Neural-network predictions:

Formula & Functional & Remark & Unrelaxed W_sep [J m⁻²] \\
\hline
Ir₃W gate electrode on a-ZrO₂ & ML-DFT (r2SCAN) & a learned potential made the glass & 2.32 \\
largely disordered Zr₃Pt gate electrode on a-Al₂O₃ & ML-DFT (r2SCAN) & a learned potential made the glass & 3.88 \\
crystalline FeTiN₂ gate electrode on a-ZrO₂ & ML-DFT (r2SCAN) & a learned potential made the glass & 1.86 \\
BaZr gate electrode on a-ZrO₂ & ML-DFT (r2SCAN) & a learned potential made the glass & 2.87 \\
crystalline Ta₃PbN₄ gate electrode on a-Al₂O₃, with 4.5 O/nm² at the interface & ML-DFT (r2SCAN) & a learned potential made the glass & 3.28 \\
crystalline MoWC₂ gate electrode on a-ZrO₂, with 4.5 O/nm² at the interface & ML-DFT (r2SCAN) & a learned potential made the glass & 3.15 \\
crystalline Ag₃Ta gate electrode on a-Al₂O₃ & ML-DFT (r2SCAN) & a learned potential made the glass & 1.50 \\
La₃Ti gate electrode on a-HfSiO₄ & ML-DFT (r2SCAN) & a learned potential made the glass & 2.87 \\
Au₃Nb gate electrode on a-HfO₂, with 2 O/nm² at the interface & ML-DFT (r2SCAN) & a learned potential made the glass & 2.17 \\
crystalline MoTiC₂ gate electrode on a-HfSiO₄ & ML-DFT (r2SCAN) & a learned potential made the glass & 0.83 \\
crystalline Ti₃WC₄ gate electrode on a-ZrO₂ & ML-DFT (r2SCAN) & a learned potential made the glass & 1.60 \\
crystalline Ni₃Ir gate electrode on a-HfO₂, with 4.5 O/nm² at the interface & ML-DFT (r2SCAN) & a learned potential made the glass & 2.09 \\
CrSr gate electrode on a-HfO₂ & ML-DFT (r2SCAN) & a learned potential made the glass & 2.62 \\
Hf₃V gate electrode on a-HfO₂, with 4.5 O/nm² at the interface & ML-DFT (r2SCAN) & a learned potential made the glass & 3.60 \\
crystalline Hf₃TiC₄ gate electrode on a-HfO₂, with 4.5 O/nm² at the interface & ML-DFT (r2SCAN) & a learned potential made the glass & 3.67 \\
crystalline W₃VC₄ gate electrode on a-SiO₂ & ML-DFT (r2SCAN) & a learned potential made the glass & 0.55 \\
NiRu on amorphous SiO2 & ML-DFT (r2SCAN) & a learned potential made the glass & 0.74 \\
GaZr on amorphous HfO2 & ML-DFT (r2SCAN) & a learned potential made the glass & 2.29 \\
Ni₃Co gate electrode on a-HfO₂ & ML-DFT (r2SCAN) & a learned potential made the glass & 2.01 \\
InW on amorphous Al2O3 with 7 O/nm² between them & ML-DFT (r2SCAN) & a learned potential made the glass & 1.92 \\
crystalline TaZr gate electrode on a-HfO₂ & ML-DFT (r2SCAN) & a learned potential made the glass & 3.59 \\
Ir₃Ag gate electrode on a-ZrO₂ & ML-DFT (r2SCAN) & a learned potential made the glass & 1.18 \\
crystalline W3YC4 on amorphous HfO2 & ML-DFT (r2SCAN) & a learned potential made the glass & 2.24 \\
TiMo gate electrode on a-SiO₂ & ML-DFT (r2SCAN) & a learned potential made the glass & 2.85 \\
crystalline Zr3TiN4 on amorphous HfO2 & ML-DFT (r2SCAN) & a learned potential made the glass & 2.15 \\
LuTa gate electrode on a-ZrO₂ & ML-DFT (r2SCAN) & a learned potential made the glass & 4.28 \\
crystalline Ta3YC4 on amorphous ZrO2 with 2 O/nm² between them & ML-DFT (r2SCAN) & a learned potential made the glass & 3.84 \\
crystalline MoZrC₂ gate electrode on a-ZrO₂, with 7 O/nm² at the interface & ML-DFT (r2SCAN) & a learned potential made the glass & 3.12 \\
Mn₃Zr gate electrode on a-HfO₂ & ML-DFT (r2SCAN) & a learned potential made the glass & 3.32 \\
Hf3Mo on amorphous ZrO2 with 7 O/nm² between them & ML-DFT (r2SCAN) & a learned potential made the glass & 3.51 \\
crystalline BiHf gate electrode on a-ZrO₂, with 7 O/nm² at the interface & ML-DFT (r2SCAN) & a learned potential made the glass & 3.73 \\
TaCa gate electrode on a-SiO₂ & ML-DFT (r2SCAN) & a learned potential made the glass & 2.75 \\